Task: estimate the ML-r2SCAN+U result for CuMg2NiO4 (Imma).
Answer: predicted electronic band gap 1.0 eV